{"formula": "In2AlN3", "sg": "Cmc2_1, No. 36", "case": "vacancy on the N sublattice (V_N)", "xc": "an ML model of the study of a defect (r2SCAN, against HSE06's band edges)", "remark": "further charges may be stable", "defect formation energy at mid-gap under the most favorable growth conditions [eV]": 0.73}
{"formula": "Zn2HfO4", "sg": "C2/m, No. 12", "case": "Ag in an interstitial position (Ag_i)", "xc": "an ML model of the study of a defect (r2SCAN, against HSE06's band edges)", "remark": "further charges may be stable", "defect formation energy at mid-gap under the most favorable growth conditions [eV]": 1.51}
{"formula": "magnesium orthogermanate", "sg": "Pnma, No. 62", "case": "vanadium replacing Mg", "xc": "an ML model of the study of a defect (r2SCAN, against HSE06's band edges, with one trapped carrier's self-interaction removed)", "remark": "further charges may be stable", "defect formation energy at mid-gap under the most favorable growth conditions [eV]": 0.14}
{"formula": "Mg3ZnO4", "sg": "Pmmm", "case": "N on O's site, in the growth that favours it most", "xc": "ML-r2SCAN with HSE06 band edges", "remark": "further charges may be stable", "defect formation energy at mid-gap [eV]": 2.51}
{"formula": "Sc2WO6", "sg": "Pbcn, No. 60", "case": "Zn in an interstitial position (Zn_i)", "xc": "an ML model of the study of a defect (r2SCAN, against HSE06's band edges)", "remark": "further charges may be stable", "defect formation energy at mid-gap under the most favorable growth conditions [eV]": -0.37}
{"formula": "SnAs2", "sg": "Pnma, No. 62", "case": "Sn self-interstitial (Sn_i), Δμ at the growth limit of lowest defect ΔHf", "xc": "ML-r2SCAN with HSE06 band edges", "remark": "further charges may be stable", "defect formation energy at mid-gap [eV]": 1.91}
{"formula": "AgCd2InS4", "sg": "I-42m", "case": "Se on S's site, in the growth that favours it most", "xc": "ML-r2SCAN+rVV10 with HSE06 band edges", "remark": "further charges may be stable", "defect formation energy at mid-gap [eV]": 0.17}
{"formula": "vanadium pentoxide", "sg": "C2/m, No. 12", "case": "Sc replacing vanadium (Sc_V)", "xc": "an ML model of the study of a defect (r2SCAN+rVV10, against HSE06's band edges)", "remark": "further charges may be stable", "defect formation energy at mid-gap under the most favorable growth conditions [eV]": 3.30}
{"formula": "Be2SnSiAs4", "sg": "I-4", "case": "Ga on Sn's site, in the growth that favours it most", "xc": "ML-r2SCAN with HSE06 band edges", "remark": "further charges may be stable", "defect formation energy at mid-gap [eV]": -0.23}
{"formula": "ScGeSe3", "sg": "R-3, No. 148", "case": "Ge antisite on the Sc site (Ge_Sc), Δμ at the growth limit of lowest defect ΔHf", "xc": "ML-r2SCAN+rVV10 with HSE06 band edges", "remark": "further charges may be stable", "defect formation energy at mid-gap [eV]": 0.87}
{"formula": "Sr2ZnN2", "sg": "I4/mmm, No. 139", "case": "Y replacing Sr (Y_Sr), Δμ at the growth limit of lowest defect ΔHf", "xc": "ML-r2SCAN with HSE06 band edges", "remark": "further charges may be stable", "defect formation energy at mid-gap [eV]": 0.13}
{"formula": "La4Ti2S7Se3", "sg": "I4_1/amd, No. 141", "case": "H in an interstitial position (H_i), Δμ at the growth limit of lowest defect ΔHf", "xc": "ML-r2SCAN with HSE06 band edges", "remark": "further charges may be stable", "defect formation energy at mid-gap [eV]": 0.96}
{"formula": "BiInTeS2", "sg": "P2_1/m, No. 11", "case": "N replacing S (N_S), Δμ at the growth limit of lowest defect ΔHf", "xc": "ML-r2SCAN+rVV10 with HSE06 band edges", "remark": "further charges may be stable", "defect formation energy at mid-gap [eV]": 2.12}
{"formula": "Cs5Nb2O4Cl9", "sg": "Immm", "case": "Te on Cl's site, in the growth that favours it most", "xc": "ML-r2SCAN+rVV10 with HSE06 band edges", "remark": "further charges may be stable", "defect formation energy at mid-gap [eV]": 1.77}
{"formula": "Sc3O4Cl", "sg": "Cmcm, No. 63", "case": "Sc self-interstitial (Sc_i), Δμ at the growth limit of lowest defect ΔHf", "xc": "ML-r2SCAN with HSE06 band edges", "remark": "further charges may be stable", "defect formation energy at mid-gap [eV]": -2.05}
{"formula": "InAl3N4", "sg": "Cm, No. 8", "case": "Pd replacing In (Pd_In)", "xc": "an ML model of the study of a defect (r2SCAN, against HSE06's band edges)", "remark": "further charges may be stable", "defect formation energy at mid-gap under the most favorable growth conditions [eV]": 4.92}
{"formula": "germanium diselenide", "sg": "Fdd2, No. 43", "case": "H in an interstitial position (H_i)", "xc": "an ML model of the study of a defect (r2SCAN, against HSE06's band edges, with one trapped carrier's self-interaction removed)", "remark": "further charges may be stable", "defect formation energy at mid-gap under the most favorable growth conditions [eV]": 1.33}
{"formula": "Cu6Zn3Sc4S12", "sg": "R3, No. 146", "case": "vacancy on the Sc sublattice (V_Sc), Δμ at the growth limit of lowest defect ΔHf", "xc": "ML-r2SCAN with HSE06 band edges", "remark": "further charges may be stable", "defect formation energy at mid-gap [eV]": 0.67}
{"formula": "HfO2", "sg": "Pnma", "case": "Ni on Hf's site", "xc": "an ML model of the study of a defect (r2SCAN, against HSE06's band edges)", "remark": "further charges may be stable", "defect formation energy at mid-gap under the most favorable growth conditions [eV]": 1.37}
{"formula": "Cu2WSe4", "sg": "P-42m", "case": "Se vacancy, in the growth that favours it most", "xc": "ML-r2SCAN with HSE06 band edges", "remark": "further charges may be stable", "defect formation energy at mid-gap [eV]": 2.96}
{"formula": "Sb2AsS2", "sg": "C2/m, No. 12", "case": "H in an interstitial position (H_i)", "xc": "an ML model of the study of a defect (r2SCAN+rVV10, against HSE06's band edges)", "remark": "further charges may be stable", "defect formation energy at mid-gap under the most favorable growth conditions [eV]": 1.27}
{"formula": "W3Te2Se4", "sg": "P-6m2", "case": "Y on W's site, in the growth that favours it most", "xc": "ML-r2SCAN+rVV10 with HSE06 band edges", "remark": "further charges may be stable", "defect formation energy at mid-gap [eV]": 2.60}
{"formula": "ZnCd2Se3", "sg": "Cc, No. 9", "case": "Zn antisite on the Cd site (Zn_Cd), Δμ at the growth limit of lowest defect ΔHf", "xc": "ML-r2SCAN+rVV10 with HSE06 band edges", "remark": "further charges may be stable", "defect formation energy at mid-gap [eV]": 0.03}
{"formula": "K3SbO", "sg": "P-1, No. 2", "case": "Au in an interstitial position (Au_i)", "xc": "an ML model of the study of a defect (r2SCAN+rVV10, against HSE06's band edges)", "remark": "further charges may be stable", "defect formation energy at mid-gap under the most favorable growth conditions [eV]": 1.23}
{"formula": "La2ScAlO6", "sg": "P2_1/c, No. 14", "case": "Sc antisite on the La site (Sc_La), Δμ at the growth limit of lowest defect ΔHf", "xc": "ML-r2SCAN with HSE06 band edges", "remark": "further charges may be stable", "defect formation energy at mid-gap [eV]": 1.55}
{"formula": "Sr2Sc2O5", "sg": "C2/m, No. 12", "case": "Ge replacing Sc (Ge_Sc)", "xc": "an ML model of the study of a defect (r2SCAN, against HSE06's band edges)", "remark": "further charges may be stable", "defect formation energy at mid-gap under the most favorable growth conditions [eV]": 0.43}
{"formula": "Gd3SbAs4S10", "sg": "Cm, No. 8", "case": "Sb antisite on the Gd site (Sb_Gd), Δμ at the growth limit of lowest defect ΔHf", "xc": "ML-r2SCAN+rVV10 with HSE06 band edges", "remark": "further charges may be stable", "defect formation energy at mid-gap [eV]": 0.13}
{"formula": "Bi2In4S9", "sg": "P-3c1", "case": "Bi on S's site, in the growth that favours it most", "xc": "ML-r2SCAN+rVV10 with HSE06 band edges", "remark": "further charges may be stable", "defect formation energy at mid-gap [eV]": 1.45}
{"formula": "Cd3SeS2", "sg": "Fdd2, No. 43", "case": "P replacing S (P_S), Δμ at the growth limit of lowest defect ΔHf", "xc": "ML-r2SCAN+rVV10 with HSE06 band edges", "remark": "further charges may be stable", "defect formation energy at mid-gap [eV]": 1.08}
{"formula": "GeIrSe", "sg": "P2_1, No. 4", "case": "F replacing Se (F_Se), Δμ at the growth limit of lowest defect ΔHf", "xc": "ML-r2SCAN with HSE06 band edges", "remark": "further charges may be stable", "defect formation energy at mid-gap [eV]": 1.64}
{"formula": "Ge2SiS4", "sg": "P2_1/c, No. 14", "case": "H in an interstitial position (H_i), Δμ at the growth limit of lowest defect ΔHf", "xc": "ML-r2SCAN+rVV10 with HSE06 band edges", "remark": "further charges may be stable", "defect formation energy at mid-gap [eV]": 1.42}
{"formula": "AgErS2", "sg": "R-3m, No. 166", "case": "Er self-interstitial (Er_i), Δμ at the growth limit of lowest defect ΔHf", "xc": "ML-r2SCAN with HSE06 band edges", "remark": "further charges may be stable", "defect formation energy at mid-gap [eV]": 4.12}